Learned estimates of DFT results for possibly hypothetical materials (not calculations):

compound & space group & case & method & remark & result \\
\hline
β-Al1.25In0.25Ga0.5O3/β-Al0.25Ga1.75O3 interface on a (001) β-Al1.25In0.5Ga0.25O3 substrate & - & - & an ML model of a dielectric-dependent hybrid with spin–orbit coupling & this method failed a lab check & ΔE_v (β-Al1.25In0.25Ga0.5O3 relative to β-Al0.25Ga1.75O3) -0.2 eV \\
GaSb2Ir3Se2S & P1 & - & ML-r2SCAN & - & bulk modulus B_0 146 GPa \\
YNi3 on BP (001) & - & - & ML-r²SCAN with HSE06 band edges & this method failed a lab check & Schottky barrier Φ_n 1.0 eV \\
KRb3Zn10P8 & P-1 & point defect V_{P} & ML-r²SCAN with HSE06 band edges & further charges may be stable & (0/+) charge transition level above the VBM 0.9 eV \\
beta-copper pyroarsenate & - & - & ML-G0W0 with spin-orbit coupling & - & predicted energy gap 3.5 eV \\
Cmcm ZrSi2(001) on P-4m2 CdZnTe2(100) [zincblende (110)] & - & - & ML-r²SCAN+rVV10 with HSE06 band edges & this method failed a lab check & Schottky barrier Φ_n 0.6 eV \\
C4H10K2O12P4Zn2 & P-1 & - & ML-r²SCAN+rVV10 & - & E_form -1.4 eV/atom \\
melt-quenched amorphous Ta2O5–TiO2–HfO2–BaO (49.3 mol% Ta2O5, 22.4 mol% TiO2, 16.4 mol% HfO2, 11.9 mol% BaO) & - & - & ML-r²SCAN+rVV10 & a learned potential made the glass & E_form -3.2 eV/atom \\
Sn & Im-3m & dilute Cu solute & ML-r2SCAN & - & solution energy relative to the elemental solute 0.7 eV \\
FrAgPuS3 & P2_1/c & - & ML-r²SCAN+rVV10 & - & directionally averaged lattice thermal conductivity κ_l at room temperature for a monoisotopic composition (Peierls–Boltzmann equation, r2SCAN) 1.1 W m⁻¹ K⁻¹ \\
Fr5Gd3Dy2Zn5Se15 & Cmcm & - & ML-r²SCAN+rVV10 & - & bulk modulus B_0 35 GPa \\
C5H7CdCl2NO2 & P2_12_12_1 & - & ML-HSE06 & - & predicted energy gap 5.4 eV \\